Machine-learning estimates, not calculations

Au(111) on TiSi2(001) (C54 structure) by surrogate r²SCAN+rVV10 (remark: this method has passed no lab check, and failed one on pairs that react) => W_sep 2.44 J/m2